# A fitted model's guesses (not first-principles results)

Calculations on a S atom occupying a Si lattice site (S_Si) in NaCa2Si3O9H (P-1) with ML-r2SCAN with HSE06 band edges (remark: further charges may be stable) yield a transition level above valence band (0/-1) of 4.72 eV.
Calculations on a Co atom occupying a Ba lattice site (Co_Ba) in Y2Ba2S5 (P21/m) with ML-HSE06 hybrid DFT (remark: further charges may be stable) yield a transition level above valence band (0/-1) of 1.86 eV.
Calculations on a Nb atom occupying a Sn lattice site (Nb_Sn) in SnBeAg2Se4 (I-42m) with ML-r2SCAN+rVV10 with HSE06 band edges (remark: further charges may be stable) yield a transition level above valence band (0/-1) of 0.87 eV.
Calculations on a vacant S site (Va_S) in MgCu2SiO2S2 (Fmm2) with ML-HSE06 hybrid DFT (remark: further charges may be stable) yield a transition level above valence band (0/-1) of 2.27 eV.
With ML-r2SCAN with HSE06 band edges, we obtain for a Ni atom occupying a Zn lattice site (Ni_Zn) in PdZnF6 (R-3) (remark: further charges may be stable) a transition level above valence band (0/-1) of 3.91 eV.
Calculations on a Cu atom occupying a Li lattice site (Cu_Li) in LiRb5O2Se (P4/mmm) with ML-HSE06 hybrid DFT (remark: further charges may be stable) yield a transition level above valence band (0/-1) of 2.24 eV.
Calculations on an Au atom occupying a Ge lattice site (Au_Ge) in Na2GeSe3 (P-1) with ML-DD-RSH-CAM (remark: further charges may be stable) yield a transition level above valence band (0/-1) of 1.71 eV.
With ML-HSE06 hybrid DFT, we obtain for a N atom occupying an O lattice site (N_O) in magnesium metagermanate (R-3) (remark: further charges may be stable) a transition level above valence band (0/-1) of 2.96 eV.
With ML-HSE06 hybrid DFT, we obtain for a Si atom occupying a P lattice site (Si_P) in SnBa3P3 (P21/c) (remark: further charges may be stable) a transition level above valence band (0/-1) of 0.43 eV.
With ML-r2SCAN with HSE06 band edges, we obtain for P vacancy in MgZnSn2As2P2 (C2) (remark: further charges may be stable) a transition level above valence band (0/-1) of 0.77 eV.
With ML-r2SCAN+rVV10 with HSE06 band edges, we obtain for a vacant F site (Va_F) in AcIF2 (C2) (remark: further charges may be stable) a transition level above valence band (0/-1) of 4.47 eV.
Calculations on a N atom occupying an O lattice site (N_O) in ordered Sn0.25Ge0.75O2 (Immm) with ML-r2SCAN with HSE06 band edges (remark: further charges may be stable) yield a transition level above valence band (0/-1) of 2.26 eV.
With ML-DD-RSH-CAM, we obtain for a vacant Li site (Va_Li) in Ag3Li3P2S8 (P1) (remark: further charges may be stable) a transition level above valence band (0/-1) of 0.55 eV.
With ML-r2SCAN with HSE06 band edges, we obtain for a vacant Cu site (Va_Cu) in VCu3S4 (P-43m) (remark: further charges may be stable) a transition level above valence band (0/-1) of 0.17 eV.
With ML-r2SCAN with HSE06 band edges, we obtain for a Br atom occupying a Se lattice site (Br_Se) in iron diselenide (Pnnm) (remark: further charges may be stable) a transition level above valence band (0/-1) of 1.35 eV.
Calculations on a Li atom occupying a Hg lattice site (Li_Hg) in mercury sulfide (P3221) with ML-r2SCAN+rVV10 with HSE06 band edges (remark: further charges may be stable) yield a transition level above valence band (0/-1) of 0.56 eV.
Calculations on a Ca antisite on the La site (Ca_La) in LaCa2AsO6 (R3) with ML-r2SCAN with HSE06 band edges (remark: further charges may be stable) yield a transition level above valence band (0/-1) of 1.13 eV.
With ML-HSE06 hybrid DFT, we obtain for Mg on Ga's site in Ag2Ga2Te3Se (C2) (remark: further charges may be stable) a transition level above valence band (0/-1) of 0.02 eV.
With ML-r2SCAN with HSE06 band edges, we obtain for Se on Al's site in AlGaCu2Se2S2 (P-1) (remark: further charges may be stable) a transition level above valence band (0/-1) of 0.86 eV.
Calculations on an O atom occupying a P lattice site (O_P) in gallium phosphide (F-43m) with ML-r2SCAN meta-GGA (remark: further charges may be stable) yield a transition level above valence band (0/-1) of 1.54 eV.
With ML-DD-RSH-CAM, we obtain for a Mg atom occupying a Sc lattice site (Mg_Sc) in scandium carbodiimide (R-3c) (remark: further charges may be stable) a transition level above valence band (0/-1) of 1.26 eV.
With ML-HSE06 hybrid DFT, we obtain for a Mn atom occupying a Ga lattice site (Mn_Ga) in Ga2BaGe2O8 (P21/c) (remark: further charges may be stable) a transition level above valence band (0/-1) of 3.43 eV.
Calculations on interstitial P in ZnGeP2 (I-42d) with ML-r2SCAN with HSE06 band edges (remark: further charges may be stable) yield a transition level above valence band (0/-1) of 1.17 eV.
With ML-r2SCAN with HSE06 band edges, we obtain for N on O's site in SrHfSiN2O2 (R3c) (remark: further charges may be stable) a transition level above valence band (0/-1) of 1.00 eV.